Within ML-r2SCAN+rVV10, P$_{3}$SrTh$_{5}$ in R3m, rhombohedral is found to have a bulk modulus K of 60 GPa. Within ML-r2SCAN, CaGe$_{2}$MnPd in I-4m2, tetragonal is found to have a bulk modulus K of 85 GPa. K2Te2O5 in P21/c was studied in ML-r2SCAN, where its bulk modulus K equals 26 GPa. Ca$_{2}$CsMo$_{2}$O$_{12}$Re in C2/c, monoclinic was studied in ML-r2SCAN, where its bulk modulus K equals 40 GPa. Within ML-r2SCAN+rVV10, AsS$_{2}$Tl in R-3m, rhombohedral is found to have a bulk modulus K of 38 GPa. Ga$_{2}$Ni$_{5}$Zn$_{3}$ in C2/m, monoclinic was studied in ML-LDA, where its bulk modulus K equals 188 GPa. Within ML-r2SCAN, As$_{2}$PdSr$_{2}$ in Ibam, orthorhombic is found to have a bulk modulus K of 54 GPa. As$_{10}$Tc$_{12}$Ti in P6$_{3}$/mmc, hexagonal was studied in ML-r2SCAN, where its bulk modulus K equals 203 GPa.